# Output of a DFT surrogate for possibly hypothetical materials (not simulated directly)

Within ML-DFT (r2SCAN), YIn$_3$ deposited on Si (001), with Ge segregated at the interface is found to have an interface energy of 0.69 J/m^2. In on the Sn site in La$_2$Sn$_2$HgIBr$_{11}$ (C2/m) was studied in an ML model of the study of a defect (r2SCAN+rVV10, against HSE06's band edges) (remark: further charges may be stable), where its ΔE$_f$ of the defect at midgap under optimal growth conditions for its formation equals 0.54 eV. Within ML-DFT (r2SCAN), the (110) surface of Yb2C2O7 (Fd-3m) (from the bulk band edges) is found to have an ionization potential of 6.24 eV. SrNiF$_6$ (11-20) with a WP$_2$ (111) overlayer was studied in ML-r2SCAN+rVV10 with HSE06 band edges (remark: this method failed a lab check), where its electron injection barrier equals 0.52 eV. Within ML-hybrid DFT (HSE06), the (110) surface of CuAs2O6 (C2/m) (from the bulk band edges) is found to have an ionization potential of 8.92 eV. Within ML-r2SCAN+U, AgMnN$_2$O$_7$ (C2) is found to have a hole eff. mass of 3.5 m_e. the junction between In$_{0.5}$Al$_{0.25}$Ga$_{0.25}$As and Al$_{0.3125}$Ga$_{0.6875}$As$_{0.5}$Sb$_{0.5}$ on a (001) GaSb substrate was studied in ML-HSE06 with spin–orbit coupling (remark: this method failed a lab check), where its E$_c$(Al$_{0.3125}$Ga$_{0.6875}$As$_{0.5}$Sb$_{0.5}$) - E$_c$(In$_{0.5}$Al$_{0.25}$Ga$_{0.25}$As) equals 0.42 eV. Y$_4$Ga$_2$Fe$_2$O$_{11}$ (Ima2) was studied in ML-DFT (r2SCAN), where its hole eff. mass equals 10.1 m_e. non-crystalline As-S-Se-Sb (27 at.% S, 18 at.% Se and 15 at.% Sb, balance As) was studied in an ML model of a learned potential, where its ρ$_{mass}$ equals 4.09 g/cm³. Within ML-DFT (r2SCAN), ZnGeTeO$_6$ (P312) is found to have a static dielectric constant of 12.5. Within ML-r2SCAN+rVV10, FrLiMgTe$_2$ (I-4m2) is found to have an estimated bandgap of 2.78 eV. Within ML-DFT (r2SCAN), Sn in Au at 650 K is found to have a ΔG$_{seg}$ at grain boundaries of -0.33 eV. BaSnO3/Ba0.5Sr0.5Zr0.75Sn0.25O3 on Sr0.5Pb0.5SnO3(001) was studied in an ML model of a dielectric-dependent hybrid with spin–orbit coupling (remark: this method failed a lab check), where its E$_c$(Ba$_{0.5}$Sr$_{0.5}$Zr$_{0.75}$Sn$_{0.25}$O$_3$) - E$_c$(BaSnO$_3$) equals 2.82 eV. Within ML-r2SCAN+U, a (91-1)-oriented surface of Sr$_2$VO(PO$_4$)$_2$ (Cc) is found to have a surface formation energy of 0.84 J/m^2. Within ML-hybrid DFT (HSE06), Ga on the Se site in ordered LuSi$_{1.5}$Sn$_{0.5}$AgSe$_6$ (P1) (remark: further charges may be stable) is found to have a (−/0) acceptor level above the valence band of 1.41 eV. Within ML-r2SCAN+rVV10, Ca(BC$_4$N$_4$)$_2$·3H$_2$O (P-1) is found to have a formation enthalpy of -0.47 eV atom⁻¹. A (331)-oriented surface of SiW$_3$ (Fm-3m) was studied in ML-DFT (r2SCAN), where its WF equals 4.57 eV. BaCr(SO$_4$)$_2$ (P-3) was studied in ML-r2SCAN+U, where its average electron effective mass equals 15.1 m_e. Li$_2$ZnSnTe$_4$ (P2$_1$/m) (temperature: 300) was studied in ML-r2SCAN+rVV10, where its direction-averaged phonon thermal conductivity of the isotopically pure crystal at 300 K from the Boltzmann transport equation with r2SCAN equals 2.36 W/mK. Fm-3m Ag(110) on Fm-3m PbSe(100) was studied in ML-r2SCAN+rVV10 (remark: this method failed a lab check), where its ideal work of separation (W$_{sep}$) equals 1.01 J/m^2. Within ML-DFT (r2SCAN), Ba(ClO4)2 (R3c) is found to have a modulus of elasticity in shear of 10.3 GPa. Ba$_8$InGa$_2$ (C2/m) was studied in ML-DFT-PBEsol, where its formation enthalpy equals -0.25 eV atom⁻¹. Within ML-DFT (r2SCAN), Mo$_3$Si deposited on GaN (0001) is found to have an interface energy of 1.86 J/m^2. The (001) surface of CaNb2O6 (P42/mnm) was studied in ML-r2SCAN+U, where its surface formation energy equals 1.06 J/m^2.